trigonal Tl2Sn9GeAs8S24 (space group #147) | ML-r²SCAN and r²SCAN+rVV10 | ε_ion: 17.3
rhombohedral BaSrBiSbO6 (space group #146) | ML-r²SCAN + SOC | conduction-band spin splitting Δ_c: 13.0 meV
trigonal PtZnCu2 (space group #164) | ML-r2SCAN | imaginary dielectric function ε_2 (interband only) at 0.75 eV: 37.2
monoclinic Ba8CuN2 (space group #12) | ML-r²SCAN+rVV10 | spin polarisation at the Fermi level: 7 %